A machine-learned model estimated all of the following values to approximate the stated functional; they are not calculations or measurements. Some random noise has been added.

For the CoAl (110)/MoB₂ (10-14) (rhombohedral MoB₂ structure) junction incorporating hydrogen at a coverage of 1/4 ML (remark: not checked against measurements), estimated r²SCAN gives the separation energy per unit area (after relaxation, impurity kept on the side that minimizes the energy) as 2.5 J/m².
When the interface between Cu (111) and V₂O₅ (001) (shcherbinaite structure) containing a sheet density of 1.3e15 silicon atoms per cm² (remark: not checked against measurements) is treated with estimated r²SCAN, the relaxed adhesion energy (work per area to split the interface, minimized over which surface keeps the impurity) is about 0.91 J/m².
Question: For the Ag (001)/MoB₂ (10-14) (rhombohedral MoB₂ structure) interface with aluminum at 0.78 monolayer coverage (remark: not checked against measurements), what is the relaxed work of separation in estimated r²SCAN? Answer: 2.1 J/m².
Within the estimated r2SCAN+rVV10 approximation, the relaxed adhesion energy (work per area to split the interface, minimized over which surface keeps the impurity) for the Os (0001)/ReB₂ (11-20) (rhenium diboride structure) interface after the addition of sulfur at 4.0 atoms per nm² (remark: this method has passed no lab check, and failed one on pairs that react) takes the value about 2.84 J/m².
For Ta₂C (01-12) (anti-CdI2 structure) coated with Zn (0001), with fluorine impurities at 1.2e15 cm⁻² at the boundary (remark: not checked against measurements), the relaxed separation work (lower of the values for leaving the impurity on the film or on the substrate) at the estimated r²SCAN level of theory is 0.11 J/m².
Here the relaxed separation work (lower of the values for leaving the impurity on the film or on the substrate) for the Rh (001)/CaF₂ (111) (fluorite structure) boundary decorated with an amount of sulfur equivalent to 0.60 ML (remark: this method failed a lab check: a work of adhesion's change between two substrates) is given by estimated r2SCAN+rVV10 as 0.45 J/m².
Checked the estimated r²SCAN work of separation (relaxed separated slabs minus the joined interface, per unit area, with the impurity on its preferred side) for TiSi₂ (111) (C54 structure) covered first with 5.9 boron atoms per square nanometre and then with CuAu (101) (remark: not checked against measurements) and got 1.82 J/m².
According to estimated r²SCAN, the work of separation after relaxation for an interface holding 11.5 atoms of fluorine per square nanometre between Al₃Sc (111) and VSi-terminated V₃Si (001) (A15 structure) (remark: not checked against measurements) equals 1.0 J/m².
For the NiAl (110)/Sc₂O₃ (110) (bixbyite structure) interface with an amount of sulfur equivalent to 0.17 ML (remark: not checked against measurements), the estimated r²SCAN relaxed adhesion energy (work per area to split the interface, minimized over which surface keeps the impurity) is 0.4 J/m².
